# Values estimated by a neural network for known or invented materials

Calculations on AlGaAs2(001) (P-4m2) [zincblende (100)] covered by SrPd2(100) (Fd-3m) with ML-r2SCAN+rVV10 with HSE06 band edges (remark: this method failed a lab check) yield a ΦBn of 0.92 eV.
Calculations on amorphous 45.8La2O3-20.8Al2O3-33.3ZrO2 (mol%) with ML-r2SCAN+rVV10 (remark: a learned potential made the glass) yield an elastic modulus of 96 GPa.